1. crystalline Ru3Al/amorphous HfO2, with 4.5 O/nm² at the interface: ML-DFT (r2SCAN) (remark: a learned potential made the glass; this method failed a lab check) effective work function 4.66 eV
2. ZnFe2O4(100) (Fd-3m) covered by KMgF3(100) (Pm-3m): ML-r2SCAN+rVV10 with HSE06 band edges valence band offset of KMgF3 with respect to ZnFe2O4 -2.59 eV
3. ScZr3Mo8 (R3m): ML-DFT (r2SCAN) E_form -0.10 eV atom⁻¹
4. rhombohedral ZrS2 (R-3m), F_S: ML-r2SCAN+rVV10 with HSE06 band edges (remark: further charges may be stable) E(+/0) - E_VBM 1.61 eV
5. tetragonal SmCuSb2 (P4/nmm), neutral V_Cu, copper-rich environment: ML-DFT (r2SCAN) formation energy 0.19 eV
6. Al(100)–single-layer α-In2Se3 (tetrahedral In down) interface: ML-r2SCAN+rVV10 unrelaxed separation energy per unit area 0.29 J/m²
7. monoclinic ordered Sr0.5Ca0.5SiN2 (P21), (100) surface plane: ML-RPBE hydrogen adsorption energy calculated with the RPBE functional -0.09 eV
8. rhombohedral Hf3B2N2 (R-3m): ML-DFT (r2SCAN) (remark: without LO-TO splitting) highest optical phonon frequency at Γ 760 cm⁻¹
9. cubic HgThTe2 (Fm-3m): ML-DD-r2SCANH with spin-orbit coupling predicted band gap 0.75 eV
10. orthorhombic Ta2Ni3S8 (Pbam), (110) surface plane: ML-r2SCAN+rVV10 VBM depth below vacuum 5.68 eV
11. TiAl3(001) (I4/mmm)/Ba2PCl(0001) (R-3m): ML-r2SCAN+rVV10 (remark: this method failed a lab check) work of separation W_sep 0.67 J/m²
12. InAs1−xPx (x = 0.0625)/AlxGa1−xSb (x = 0.375) heterostructure on a (001) GaAs substrate: ML-HSE06 with spin–orbit coupling (remark: this method failed a lab check) valence band offset of InAs0.9375P0.0625 with respect to Al0.375Ga0.625Sb -0.66 eV
13. triclinic C15H18INO (P-1): ML-DFT (r2SCAN) εs 4.02
14. orthorhombic Mn2Cr2Te2Pt7 (Pnma): ML-DFT (PBEsol) room-temperature resistivity 64 μΩ·cm
15. orthorhombic SrScRhS4 (Pnma): ML-DFT (r2SCAN) E_form -1.68 eV atom⁻¹
16. Al0.5625Ga0.4375As0.3125Sb0.6875/In0.1875Al0.8125As0.1875Sb0.8125 heterostructure on a (110) AlP substrate: ML-HSE06 with spin–orbit coupling (remark: this method failed a lab check) conduction band offset of In0.1875Al0.8125As0.1875Sb0.8125 with respect to Al0.5625Ga0.4375As0.3125Sb0.6875 -0.14 eV
17. monoclinic Sr4CaMg2W2O14 (P21): ML-r2SCAN+U bulk elastic modulus 131 GPa
18. TiAl/Ga2AsSb(110) metal-semiconductor junction: ML-DFT (r2SCAN) interfacial energy per unit area (γ_int) 0.52 J/m²
19. rhombohedral Rb4MgF6 (R-3c): ML-r2SCAN+rVV10 hole mass 26.2 m_e
20. monoclinic LaGaN2 (P21/c): ML-hybrid DFT (HSE06) εs 27.7
21. amorphous Ge39In16S45: ML-r2SCAN+rVV10 (remark: a learned potential made the glass) dens. 4.30 g/cm^3
22. hexagonal In2Ta2NbS6 (P-62m): ML-r2SCAN+rVV10 bulk elastic modulus 51.3 GPa
23. monoclinic LiSrAlSb2 (P2/m): ML-r2SCANh predicted band gap 0.90 eV
24. Mg(NH2)2 (P21/c): ML-GW (G0W0 from r2SCAN) predicted band gap 5.96 eV